Output of a DFT surrogate for possibly hypothetical materials (not calculations):

We ran ML-r²SCAN on Mn1 N3 V5 (Cm) and found that its Drude plasma frequency is 2.68 eV.
We ran ML-r²SCAN on Cu2 La8 Ni1 (C2/m) and found that its Drude plasma frequency is 2.31 eV.
We ran ML-r²SCAN on Co3 Ir5 (Immm) and found that its Drude plasma frequency is 4.83 eV.
When C3 Cu4 Pb1 (R-3m) is calculated with ML-r²SCAN, from the Fermi surface, the mean plasma frequency is 4.85 eV.
When As1 Ir2 O2 Sm2 V1 (P4mm) is calculated with ML-r²SCAN, the Drude plasma frequency is 2.49 eV.
We ran ML-r²SCAN on Ir5 Zn3 (Cmmm) and found that its Drude plasma frequency is 4.19 eV.
When Ca3Mg11ZrAl3 (P4mm) is calculated with ML-r²SCAN, the Drude plasma frequency is 3.40 eV.
We ran ML-r²SCAN on B1 Ba3 Ni1 (Pm-3m) and found that its Drude plasma frequency is 2.65 eV.
When As1 Si3 V12 (Pm-3) is calculated with ML-r²SCAN, the Drude plasma frequency is 2.98 eV.
When Hf1 Ti1 W14 (Cmmm) is calculated with ML-r²SCAN, the Drude plasma frequency is 5.86 eV.
We ran ML-r²SCAN on Cu1 Mg4 Pd1 (I422) and found that its Drude plasma frequency is 6.26 eV.
We ran ML-r²SCAN on Co4 Ge1 Pt4 Sc3 (P31m) and found that its Drude plasma frequency is 2.63 eV.
When Au28 Nb4 Sn7 Ta1 Zn7 (I4mm) is calculated with ML-r²SCAN, the Drude plasma frequency is 3.39 eV.
When Au8 Hf1 Zn2 (C2/m) is calculated with ML-r²SCAN, the Drude plasma frequency is 4.38 eV.
We ran ML-r²SCAN on OsRh6Au5 (Immm) and found that its Drude plasma frequency is 3.98 eV.
We ran ML-r²SCAN on Hf1 V2 Zn3 (P4/mmm) and found that its Drude plasma frequency is 2.58 eV.
When Ge4 Ir3 Y2 Zn1 (P-4m2) is calculated with ML-r²SCAN, the Drude plasma frequency is 4.33 eV.
When Cu16 Ni4 Rb2 Te28 V1 (Pm) is calculated with ML-r²SCAN+rVV10, the Drude plasma frequency is 1.90 eV.
We ran ML-r²SCAN on Cu2 La6 N1 (P21/c) and found that its Drude plasma frequency is 1.69 eV.
When Pd1 Pt1 Sn2 Sr2 (P21/c) is calculated with ML-r²SCAN, the Drude plasma frequency is 3.29 eV.
When Co3 Cu1 La3 (Cmcm) is calculated with ML-r²SCAN, from the Fermi surface, the mean plasma frequency is 2.02 eV.
We ran ML-r²SCAN on Nd2Sm3 (C2221) and found that its Drude plasma frequency is 2.35 eV.
When Ca9 Mg44 Sr3 (Immm) is calculated with ML-r²SCAN, the Drude plasma frequency is 3.24 eV.
When Ni12 P7 Pr2 (P-6) is calculated with ML-r²SCAN, the Drude plasma frequency is 1.96 eV.